Calculated results with some random noise added

With approximate r2SCAN, we obtain for P_i^-1 in ZnS (zinc-blende) an activation energy for migration (in all three dimensions) of 0.48 eV.

With approximate r2SCAN, we obtain for Ga in interstitial configuration, q = +1 in WS2 (bulk 2H) (remark: r2SCAN's barrier changed by -0.15 eV from the smaller supercell to the larger, so it may not be converged in the cell's size) a kinetic barrier to long-range diffusion (within the (0 0 1) plane) of 1.8 eV.

Calculations on substitutional Ta on the Co sublattice diffusing with a Co vacancy in Co (hcp) with approximate r2SCAN yield a migration enthalpy (in all three dimensions) of 0.87 eV.

Calculations on interstitial Fe atoms carrying total charge +3 in GeO2 (P3121) (α-quartz, unpaired electrons: 5) with approximate r2SCAN yield a migration barrier (along [0 0 1]) of 0.73 eV.

With approximate r2SCAN, we obtain for Br migration by the interstitial mechanism in Si3N4 (P63/m) (β-phase, charge +1) a rate-limiting migration barrier (along [0 0 1]) of 0.15 eV.

Calculations on Sc_Al–V_Al pair [-3] in Al2O3 (corundum) with approximate HSE06 yield a diffusion barrier (in all three dimensions) of 2.85 eV.

Calculations on vacancy-assisted Zn on Cd sites (with V_Cd) carrying total charge -2 in CdTe (zinc-blende) with approximate r2SCAN yield a diffusion barrier (in all three dimensions) of 1.49 eV.

With approximate r2SCAN, we obtain for N-site As with an adjacent N vacancy with charge +1 in Si2N2O (Cmc21) (orthorhombic) (remark: The program warned of excitonic_instability at the lowest form or on the highest hop, so an electronic state may not be the lowest; At the highest saddle the closed shell isn't the lowest electronic state) a migration energy (along [0 0 1]) of 4.09 eV.

With approximate HSE06, we obtain for Br_int with charge +1 in YOF (rhombohedral) a migration energy (in all three dimensions) of 1.67 eV.

Calculations on the S interstitial with charge +2 in InGaZnO4 (P2/m) (ordered crystalline) with approximate r2SCAN yield a migration energy (along [0 1 0]) of 1.47 eV.

With approximate HSE06, we obtain for the +4 state of interstitial Zr atoms in SiC (F-43m) (3C) (remark: In r2SCAN a form with the displaced host atom further from the guest, or the host further rearranged, lies up to 0.5 eV below the lowest compact form) a migration barrier (in all three dimensions) of 2.73 eV.

Calculations on Ge_Ni–V_Ni pair in NiSi2 (fluorite-type) with approximate r2SCAN (remark: In r2SCAN the search met a form with two or more host atoms on other elements' sites, 3.1 eV under the path's top) yield a rate-limiting migration barrier (in all three dimensions) of 3.17 eV.

Calculations on Mn migration by the interstitial mechanism in GaAs (F-43m) (zinc-blende, charge +1, unpaired electrons: 4) with approximate r2SCAN yield a migration barrier (in all three dimensions) of 0.46 eV.

Calculations on calcium migration by the vacancy mechanism in BN (F-43m) (zinc-blende, on B's site, paired with a vacancy of B, charge -4) with approximate r2SCAN yield a migration barrier (in all three dimensions) of 4.15 eV.

With approximate r2SCAN, we obtain for Ag-site Si with an adjacent Ag vacancy in Ag (Fm-3m) (fcc) a long-range migration barrier (in all three dimensions) of 0.38 eV.

With approximate r2SCAN, we obtain for vacancy-mediated Cr_Ni (V_Ni partner) in Ni (Fm-3m) (fcc) a migration energy (in all three dimensions) of 1.33 eV.

Calculations on interstitial manganese diffusion in HfZrO4 (Pc) (ordered ferroelectric, charge 0, unpaired electrons: 1) with approximate r2SCAN (remark: If the spin changes on the way, to 3 unpaired electrons, the barrier in r2SCAN could be as low as 1.76 eV; If the spin changes on the way, to 3 unpaired electrons, the barrier in HSE06 could be as low as 1.50 eV) yield an energy barrier for diffusion (excluding formation) (along [1 0 0]) of 2.5 eV.

Calculations on the Ta interstitial [+5] in monoclinic HfO2 with approximate r2SCAN yield a migration barrier (along [1 0 1]) of 2.37 eV.

Calculations on mobile interstitial Ge in charge state 0 in Y2O3 (Ia-3) (bixbyite) with approximate HSE06 yield an activation energy for migration (in all three dimensions) of 0.45 eV.

Calculations on the +4 state of Sn(i) in bixbyite In2O3 with approximate r2SCAN (remark: In r2SCAN a form with the displaced host atom further from the guest, or the host further rearranged, lies up to 0.9 eV below the lowest compact form; The r2SCAN search in 320 sites also met a path whose top is at only about 1.4 eV; The lowest form's or the saddle's largest moves, in the smaller cell and then in HSE06, add up to over 0.8 Å, so HSE06's value is less sure) yield a migration energy (in all three dimensions) of 1.75 eV.

With approximate r2SCAN, we obtain for Sn atom at an interstitial site in charge state +2 in C (diamond-cubic) (remark: r2SCAN's barrier changed by -0.55 eV from the smaller supercell to the larger, so it may not be converged in the cell's size; In r2SCAN a form with the displaced host atom further from the guest, or the host further rearranged, lies up to 0.5 eV below the lowest compact form) a migration barrier (in all three dimensions) of 4.54 eV.

Calculations on the In_Ga–V_Ga complex in charge state -3 in GaP (zinc-blende) with approximate r2SCAN (remark: The r2SCAN search in 216 sites also met a path whose top is at only about 2.1 eV) yield a long-range migration barrier (in all three dimensions) of 2.27 eV.

Calculations on Pd interstitial with charge 0 in SiGe (F-43m) (ordered zinc-blende) with approximate HSE06 yield a migration barrier (in all three dimensions) of 0.73 eV.

With approximate r2SCAN, we obtain for Cl(O) diffusing via V(O) in charge state +1 in Sc2O3 (bixbyite) (remark: At the lowest form or the saddle a carrier is only weakly bound, and spreads over much of the supercell) a long-range migration barrier (in all three dimensions) of 2.92 eV.

With approximate HSE06, we obtain for N migration by the vacancy mechanism in ZnO (P63mc) (wurtzite, on O's site, paired with a vacancy of O, charge +1) a migration barrier (within the (0 0 1) plane) of 1.5 eV.

Calculations on the +2 state of substitutional C on the N sublattice diffusing with a N vacancy in AlN (wurtzite) with approximate HSE06 yield a migration barrier (within the (0 0 1) plane) of 3.27 eV.